Surrogate-model predictions for materials that may not exist (not calculations):

| Compound | Symmetry | Functional | Lowest plasmon [eV] |
|---|---|---|---|
| intermetallic CuLi | Pmma, no. 51 | ML-r2SCAN+rVV10 | 8.2 |
| intermetallic BaMgPtBi2 | I4/mmm, no. 139 | ML-r2SCAN+rVV10 | 11.3 |
| barium strontium silver sulfide Ba3Sr4AgS7 | Amm2, no. 38 | ML-DFT (r2SCAN) | 0.8 |
| intermetallic CaCu2 | Imma, no. 74 | ML-DFT (r2SCAN) | 9.0 |
| intermetallic La2In4ZnAg3 | P-4m2, no. 115 | ML-DFT (r2SCAN) | 11.1 |
| La6As5O | C2/m, no. 12 | ML-r2SCAN+rVV10 | 0.8 |
| intermetallic WAlIn | P3_212, no. 153 | ML-DFT (r2SCAN) | 17.1 |
| Ni3GeGa3Al | R3, no. 146 | ML-DFT (r2SCAN) | 17.1 |
| intermetallic SrYPd2Ga2 | P-3m1, no. 164 | ML-DFT (r2SCAN) | 11.4 |
| intermetallic LaAu9Sn2 | R-3m, no. 166 | ML-DFT (r2SCAN) | 10.7 |
| Ca3Ir2Ga2 | Pbcm | ML-DFT (r2SCAN) | 12.5 |
| intermetallic Ta4NbV5 | P4/mmm, no. 123 | ML-DFT (r2SCAN) | 17.0 |
| Mg2PtGe | P63/mmc | ML-DFT (r2SCAN) | 15.8 |
| intermetallic Cu5GaIn2 | Pbam, no. 55 | ML-DFT (r2SCAN) | 13.5 |
| Ti10BSb6 | P2/m | ML-DFT (r2SCAN) | 18.2 |
| intermetallic Mo2Mn3Zn | P6_3/mmc, no. 194 | ML-DFT (r2SCAN) | 16.3 |
| magnesium palladium phosphide MgPdP | P2_1/c, no. 14 | ML-DFT (r2SCAN) | 17.2 |
| lanthanum lutetium silicide LaLuSi | I4/mmm, no. 139 | ML-DFT (r2SCAN) | 13.1 |
| strontium rhodium aluminum silicide SrRhAl4Si2 | P4/mmm, no. 123 | ML-DFT (r2SCAN) | 15.7 |
| intermetallic Li3Tl | Fm-3m, no. 225 | ML-DFT (r2SCAN) | 4.6 |
| calcium rhodium carbide Ca2RhC2 | P-3m1, no. 164 | ML-DFT (r2SCAN) | 6.4 |
| Sr2Ga4CoPd4Rh4 | P4mm, no. 99 | ML-DFT (r2SCAN) | 12.4 |
| yttrium manganese germanide Y2MnGe2 | P4/mbm, no. 127 | ML-DFT (r2SCAN) | 15.3 |
| intermetallic CaLa8Y2 | C2/m, no. 12 | ML-DFT (r2SCAN) | 9.8 |